Output of a DFT surrogate for real and hypothetical materials.

tetragonal manganese thiogallate (MnGa<sub>2</sub>S<sub>4</sub>) in I-4, No. 82 / ML-DFT (r2SCAN) (remark: without LO-TO splitting) / highest phonon wavenumber at q = 0 (without LO–TO splitting) 361 cm^-1
orthorhombic At2 Ce1 F22 P3 Si3 in Fdd2, No. 43 / ML-r²SCAN+rVV10 / m<sub>e</sub>* 36 m_0
orthorhombic C2 Cr1 Tb1 in Pnma, No. 62 / ML-DFT (r2SCAN) (remark: 4f levels left out) / estimated electronic band gap 0.00 eV
Cu(001)/Sr-terminated SrHfO<sub>3</sub>(101) (orthorhombic perovskite type) interface / ML-r²SCAN+rVV10 with HSE06 band edges / n-SBH 2.40 eV
rhombohedral Al4 Np1 U1 in R-3m, No. 166 / ML-r²SCAN+U / estimated electronic band gap 0.00 eV
monoclinic Cu1 Fe1 Mo2 O8 in Pc, No. 7 / ML-r²SCAN+U / estimated electronic band gap 0.69 eV
monoclinic Al1 B4 N1 O6(10-2) surface in P2<sub>1</sub>, No. 4 / ML-DFT (r2SCAN) / IP 7.09 eV
Sr2HfO4 in P42/m, Sr migration by the vacancy mechanism, charge: 2, path: the easiest / ML-r²SCAN on a learned potential's paths / migration energy 1.24 eV
PdTe<sub>2</sub> on a CdTe(110) substrate / ML-DFT (r2SCAN) / interface energy 0.58 J/m²
tetragonal Ba1 Be1 O2 in I-42d, No. 122 / ML-DFT (r2SCAN) / B<sub>0</sub> 109 GPa
orthorhombic Ge4 La1 Ni4 Si15 U6 in Cmmm, No. 65 / ML-DFT (r2SCAN) / modulus of rigidity 79 GPa
amorphous Ta89Mo6Al5 oxide / ML-r²SCAN with HSE06's shift (remark: a learned potential made the glass; this method failed a lab check) / estimated optical gap E<sub>opt</sub> from Tauc extrapolation 4.48 eV